* Yb2BiNiO6 (No. 11): ML-r²SCAN+U bulk modulus B0 159 GPa
* GdY6Ni3Bi2P2 (No. 139): ML-r2SCAN bulk modulus B0 78 GPa
* Mg5TiCu3GeO12 (No. 59): ML-r²SCAN+U bulk modulus B0 159 GPa
* CsNi2Ir2Ga2As2 (No. 115): ML-r2SCAN bulk modulus B0 64 GPa
* HgTlF4 (No. 140): ML-r2SCAN bulk modulus B0 69 GPa
* SrIrGaAl3 (No. 51): ML-r2SCAN bulk modulus B0 75 GPa
* HfRu2Al10 (No. 63): ML-PBEsol bulk modulus B0 134 GPa
* ThAu (No. 21): ML-r2SCAN bulk modulus B0 101 GPa
* Y2Pd4ZnGe3 (No. 115): ML-r2SCAN bulk modulus B0 124 GPa
* CaGdTlCl4F2 (No. 2): ML-r2SCAN bulk modulus B0 22.6 GPa
* Y2NbIr3 (No. 10): ML-r2SCAN bulk modulus B0 168 GPa
* Rh3RuGa4 (No. 47): ML-r2SCAN bulk modulus B0 217 GPa